Estimated by a model fitted to DFT

tetragonal TiAl₃(112) with a bcc K(100) overlayer | estimated r2SCAN+rVV10 | work of separation: 0.7 J/m²
tetragonal CaMoO₄(101) with a tetragonal CaHCl(001) overlayer | estimated r2SCAN+rVV10 | work of separation: 0.3 J/m²